Approximate values from a learned model for materials that may not exist.

- AuHf4S8 (F-43m): ML-r2SCAN plasma frequency 2.37 eV
- NaZr3Pd2N (Fd-3m): ML-r2SCAN plasma frequency 2.04 eV
- CuPd2Bi2 (P21/m): ML-r2SCAN+rVV10 plasma frequency 4.66 eV
- Ti8Si (I4/mmm): ML-r2SCAN plasma frequency 2.42 eV
- Sr3Ti4Ga3Au4 (P4mm): ML-r2SCAN plasma frequency 2.22 eV
- Ti8TeAsSe6 (P21/m): ML-r2SCAN, from the Fermi surface mean plasma frequency 1.74 eV
- Y4MoIrRh2 (P-1): ML-r2SCAN plasma frequency 3.01 eV
- Y9Mn4Fe3Si16 (Fmmm): ML-r2SCAN plasma frequency 1.50 eV
- Cu2SbTeSe2 (P-4m2): ML-r2SCAN plasma frequency 3.07 eV
- Pd4In3Ga (R3): ML-r2SCAN plasma frequency 5.00 eV
- V2CoOs (P-3m1): ML-r2SCAN plasma frequency 3.52 eV
- SrRh6Bi4 (Immm): ML-r2SCAN plasma frequency 2.75 eV
- La4PtSn (P21/m): ML-r2SCAN plasma frequency 2.00 eV
- Ba2Pd3Au (R-3m): ML-r2SCAN plasma frequency 3.45 eV
- La2AuSi2 (R3m): ML-r2SCAN plasma frequency 2.44 eV
- Rh5GaSn2 (Pbam): ML-r2SCAN plasma frequency 2.41 eV
- Y2Pd3Ga4 (Fd-3m): ML-r2SCAN plasma frequency 3.11 eV
- CoGe5Mo5Ru (P63mc): ML-r2SCAN, from the Fermi surface mean plasma frequency 2.30 eV
- HfRhGa2 (Cmcm): ML-r2SCAN plasma frequency 4.37 eV
- SrPdAl (P-6m2): ML-r2SCAN plasma frequency 5.55 eV
- MgCd3In8Pd9 (Cm): ML-r2SCAN plasma frequency 5.62 eV
- NbRe4B4 (P42/nmc): ML-r2SCAN plasma frequency 3.69 eV
- Ta6Rh5Pt (P4/mmm): ML-r2SCAN, from the Fermi surface mean plasma frequency 6.67 eV
- KCa6Mg23Sb2 (Pm): ML-r2SCAN plasma frequency 2.97 eV
- Sc2FeCu4Pt2 (R-3m): ML-r2SCAN plasma frequency 3.18 eV
- SnNiPt12 (Amm2): ML-r2SCAN plasma frequency 4.26 eV
- Ti6Fe5Pt (Cmmm): ML-r2SCAN plasma frequency 4.16 eV
- Sr2Rh3AuSn4 (P-4m2): ML-r2SCAN plasma frequency 4.14 eV
- Cu5Rh4 (I4/mmm): ML-r2SCAN plasma frequency 4.40 eV
- BaAg2Al2 (I4/mmm): ML-r2SCAN plasma frequency 4.98 eV
- Ag16BiMg7O32 (I-4): ML-r2SCAN plasma frequency 1.00 eV
- SrAg10In2 (Fmmm): ML-r2SCAN plasma frequency 5.30 eV